Values estimated by a neural network for known or invented materials.

ML-r2SCAN+rVV10 with HSE06 band edges gives Ni(111) bonded to 4H-structured SiC(11−20) an n-type barrier height of 1.6 eV.

ML-r2SCAN+rVV10 with HSE06 band edges predicts that Os(0001) bonded to zinc blende-structured SiC(110) has an n-type barrier height of 0.8 eV.